Machine-learning estimates, not calculations

At the ML-HSE06 level, the Sn_Zr-Si_Zr associate in monoclinic ZrO2 (P21/c) (remark: shallow levels aren't counted) shows a transition level ε(1+/0) measured from the VBM of 0.76 eV. According to estimated HSE06, the Zn_Zr-C_Hf associate in ordered Hf0.5Zr0.5O2 (Pc) (ordered alloy structure) (remark: shallow levels aren't counted) has a transition level ε(4-/6-) measured from the VBM of 5.29 eV. According to ML-HSE06, C on O's site next to a vacancy of O in hexagonal La2O3 (P-3m1) (remark: shallow levels aren't counted) has a transition level ε(8+/6+) measured from the VBM of 1.98 eV. At the ML-HSE06 level, Al on Ge's site next to interstitial C in rutile GeO2 (P42/mnm) (remark: shallow levels aren't counted) shows a transition level ε(1+/0) measured from the VBM of 2.57 eV. According to surrogate HSE06, Fe on Ti's site next to Mn on Sr's site in tetragonal SrTiO3 (I4/mcm) (remark: shallow levels aren't counted) has a transition level ε(2+/1+) measured from the VBM of 0.81 eV. According to surrogate HSE06, the As_Ge-Ag_Ge associate in zincblende Si0.5Ge0.5 (F-43m) (ordered alloy structure) (remark: shallow levels aren't counted) has a transition level ε(0/1-) measured from the VBM of 0.64 eV. At the surrogate HSE06 level, the Si_i-Cu_i associate in diamond cubic Si (Fd-3m) (remark: shallow levels aren't counted) shows a transition level ε(2+/1+) measured from the VBM of 0.12 eV. According to estimated HSE06, the Li_i-Re_Ga associate in InGaZnO4 (indium gallium zinc oxide) (P2/m) (ordered alloy structure) (remark: shallow levels aren't counted) has a transition level ε(4+/3+) measured from the VBM of 1.43 eV. According to ML-HSE06, the Ge_C-F_C associate in diamond (C) (remark: shallow levels aren't counted) has a transition level ε(0/1-) measured from the VBM of 3.17 eV. At the surrogate HSE06 level, the Na_i-Ni_Ga associate in monoclinic Ga2O3 (remark: shallow levels aren't counted) shows a transition level ε(2+/1+) measured from the VBM of 0.66 eV. According to estimated HSE06, the H_i-Cr_i associate in rutile SnO2 (remark: shallow levels aren't counted) has a transition level ε(3+/2+) measured from the VBM of 1.99 eV. According to surrogate HSE06, the C_i-Nb_Ti associate in anatase TiO2 (remark: shallow levels aren't counted) has a transition level ε(5+/3+) measured from the VBM of 2.83 eV. According to ML-predicted HSE06, the Vac_O-N_O associate in polar orthorhombic HfO2 (Pca21) (remark: shallow levels aren't counted) has a transition level ε(1-/3-) measured from the VBM of 5.55 eV. According to estimated HSE06, the Cu_Ga-C_N associate in wurtzite GaN (P63mc) (remark: shallow levels aren't counted) has a transition level ε(1-/2-) measured from the VBM of 1.77 eV. According to ML-predicted HSE06, Na on Ge's site next to interstitial Cr in diamond-cubic Ge (Fd-3m) (remark: shallow levels aren't counted) has a transition level ε(1+/0) measured from the VBM of 0.11 eV. At the ML-predicted HSE06 level, C on O's site next to C on Y's site in cubic Y2O3 (Ia-3) (remark: shallow levels aren't counted) shows a transition level ε(5+/3+) measured from the VBM of 2.22 eV. According to estimated HSE06, the Sc_Si-C_O associate in alpha-quartz SiO2 (P3221) (remark: shallow levels aren't counted) has a transition level ε(0/1-) measured from the VBM of 4.32 eV. At the ML-predicted HSE06 level, the Mo_Ga-Mg_Ga associate in cubic GaAs (remark: shallow levels aren't counted) shows a transition level ε(0/1-) measured from the VBM of 1.01 eV. At the surrogate HSE06 level, the Sn_B-Mg_B associate in h-BN (P63/mmc) (remark: shallow levels aren't counted) shows a transition level ε(1+/0) measured from the VBM of 1.42 eV. According to ML-predicted HSE06, the Li_i-Li_In associate in bixbyite In2O3 (remark: shallow levels aren't counted) has a transition level ε(0/1-) measured from the VBM of 0.75 eV. At the ML-predicted HSE06 level, Ti on Al's site next to interstitial Be in zinc-blende AlAs (F-43m) (remark: shallow levels aren't counted) shows a transition level ε(3+/2+) measured from the VBM of 0.08 eV. At the estimated HSE06 level, the Na_Ga-Al_Ga associate in CuAu-type In0.5Ga0.5As (ordered alloy structure) (remark: shallow levels aren't counted) shows a transition level ε(1-/2-) measured from the VBM of 0.24 eV. At the surrogate HSE06 level, the Cu_i-Be_Mg associate in periclase (MgO) (remark: shallow levels aren't counted) shows a transition level ε(0/1-) measured from the VBM of 5.49 eV. At the ML-HSE06 level, the Mo_W-B_W associate in 2H-WS2 (P63/mmc) (remark: shallow levels aren't counted) shows a transition level ε(2-/3-) measured from the VBM of 1.26 eV.